Calculated results with some random noise added

With approximate hybrid DFT (HSE06), we obtain for C on Ge's site next to Sb on Ge's site in diamond-cubic Ge [Fd-3m] an E$_{bind}$ (neutral defects, positive means attraction) of 0.07 eV.
With approximate hybrid DFT (HSE06), we obtain for the scandium-vacancy pair (Sc$_\text{Si}$–V$_\text{Si}$) in 4H-CSi (remark: Sc_Si–v_Si(-1) can rearrange into a lower defect; Sc_Si–v_Si can rearrange into a lower defect; v_Si can rearrange into a lower defect) an E$_{bind}$ ((Sc$_\text{Si}$-V$_\text{Si}$)′ formed from Sc$_\text{Si}$′ + V$_\text{Si}^{×}$, positive means attraction) of 0.45 eV.
With approximate hybrid DFT (HSE06), we obtain for Al on Hf's site next to Sn on Hf's site in monoclinic HfO2 [P21/c] an E$_{bind}$ ((Al$_\text{Hf}$-Sn$_\text{Hf}$)′′′ formed from Al$_\text{Hf}$′ + Sn$_\text{Hf}$′′, positive means attraction) of 0.1 eV.
Calculations on the beryllium-oxygen pair (Be$_\text{Ga}$–O$_\text{N}$) in GaN with approximate hybrid DFT (HSE06) yield an E$_{bind}$ ((Be$_\text{Ga}$-O$_\text{N}$)$^{×}$ formed from Be$_\text{Ga}$′ + O$_\text{N}^{•}$, positive means attraction) of 0.64 eV.
With approximate hybrid DFT (HSE06), we obtain for the silicon-zirconium pair (Si$_\text{Al}$–Zr$_\text{Al}$) in α-Al$_{2}$O$_{3}$ [R$\bar{3}$c, #167] (remark: some electrons of Si_Al–Zr_Al(-3) may be the host's own) an E(2-/3-) - E$_{VBM}$ of 7.76 eV.
With approximate DFT (r2SCAN), we obtain for silicon interstitial migration in AlN (charge state 0) a migration energy in the (0 0 1) plane of 0.46 eV.
With approximate DFT (r2SCAN), we obtain for lithium interstitial migration in zinc-blende BN [F$\bar{4}$3m, #216] (charge state +1) an energy barrier for three-dimensional migration of 1.93 eV.
Calculations on Al on Sn's site next to Zn on Sn's site in rutile SnO2 [P42/mnm] with approximate hybrid DFT (HSE06) (remark: the host may rearrange around Al_Sn–Zn_Sn(0)) yield an E$_{bind}$ (neutral defects, positive means attraction) of 1.06 eV.
Calculations on Zr on La's site next to interstitial H in hexagonal La2O3 [P-3m1] with approximate hybrid DFT (HSE06) yield an E$_{bind}$ ((Zr$_\text{La}$-H$_\text{i}$)′′ formed from Zr$_\text{La}$′ + H$_\text{i}$′, positive means attraction) of 0.52 eV.
Calculations on the aluminum-lanthanum pair (Al$_\text{Zr}$–La$_\text{Zr}$) in monoclinic O$_{2}$Zr [P2$_{1}$/c, #14] with approximate hybrid DFT (HSE06) (remark: the host may rearrange around Al_Zr–La_Zr(0)) yield an E(0/2-) - E$_{VBM}$ of 1.42 eV.
With approximate hybrid DFT (HSE06), we obtain for the tin-sodium pair (Sn$_\text{Si}$–Na$_\text{i}$) in low quartz (O$_{2}$Si) (remark: the host may rearrange around Sn_Si–Na_i(-1); the host may rearrange around Na_i(-1)) an E$_{bind}$ (n-type limit, E$_{F}$ = E$_{c}$, positive means attraction) of 2.15 eV.
With approximate DFT (r2SCAN), we obtain for iron interstitial migration in α-quartz GeO$_{2}$ [P3$_{1}$21, #152] (charge state +2, unpaired electrons: 4) a barrier to migration in the [0 0 1] direction of 0.34 eV.
Calculations on the silicon-silicon pair (Si$_\text{Ga}$–Si$_\text{Ga}$) in GaP with approximate hybrid DFT (HSE06) yield an E(+/0) - E$_{VBM}$ of 1.82 eV.
Calculations on the boron-beryllium pair (B$_\text{Ga}$–Be$_\text{Ga}$) in AsGa with approximate hybrid DFT (HSE06) yield an E$_{bind}$ (neutral defects, positive means attraction) of 0.12 eV.
Calculations on hafnium interstitial migration in ordered zinc-blende Si$_{0.5}$Ge$_{0.5}$ [F$\bar{4}$3m, #216] (charge state +1, unpaired electrons: 3) with approximate DFT (r2SCAN) (remark: If the spin changes on the way, to 1 unpaired electrons, the barrier in r2SCAN could be as low as 1.88 eV; If the spin changes on the way, to 1 unpaired electrons, the barrier in HSE06 could be as low as 1.95 eV) yield an energy barrier for three-dimensional migration of 1.59 eV.
With approximate hybrid DFT (HSE06), we obtain for the lanthanum-yttrium pair (La$_\text{Hf}$–Y$_\text{Hf}$) in ordered Hf$_{0.5}$Zr$_{0.5}$O$_{2}$ [Pc, #7] (an ordered alloy) (remark: the host may rearrange around La_Hf–Y_Hf(+1)) an E(+/0) - E$_{VBM}$ of 0.67 eV.